ML-DFT (r2SCAN) gives Ba3 Ir2 O9 Y1 (space group P63/mmc) a vibrational free energy at 600 K of -92 meV per atom.
ML-r²SCAN + SOC gives Br1 Fr2 H1 (space group R-3m) a VB spin splitting of 0.00 meV.
ML-DFT (r2SCAN) gives Al3 Ge10 Si6 Sn5 (space group P21) an average volume per atom of 24.3 Å³ per atom.
ML-DFT (r2SCAN) gives Hf3Pd4Sb4 (space group I-42m) a hydrostatic d coefficient magnitude of 0.00 pC/N.
ML-DFT (r2SCAN) gives Nb1 V2 W6 (space group P-1) a ratio of absorption cross-section to particle volume for a small sphere suspended in water at wavelengths of 400 to 700 nm of 11.2 μm²/μm³.
ML-DFT (r2SCAN) gives La2 Ni4 P3 Zn1 (space group P-4m2) a figure of merit ρ0λ of 15.5 ×10⁻¹⁶ Ω m².
ML-DFT (r2SCAN) gives Ag1 In2 La3 (space group P-3m1) a total solar absorptance of an opaque surface of 42.4 %.
ML-r²SCAN with HSE06 band edges predicts that a Co(Al) center in Al4 As3 P1 (space group P-43m) (remark: further charges may be stable) has a (0/−1) defect level below the bottom of the conduction band of 1.43 eV.
ML-DFT (r2SCAN) predicts that Fe12 Na1 Sb6 (space group P-31m) has an average volume per atom of 17.5 Å³ per atom.
ML-r²SCAN+rVV10 predicts that As2 Ca1 Se8 Sn1 (space group P-3) has a pressure coefficient of the band gap dE_g/dP of -12 meV/GPa.
ML-DFT (r2SCAN) predicts that Ga1 Pd2 Si1 (space group Pmmn) has an average volume per atom of 15.4 Å³ per atom.
ML-r²SCAN+U predicts that A-site-ordered perovskite NaCu3Ru4O12 has a largest site-resolved magnetic moment of 1.18 Bohr magnetons.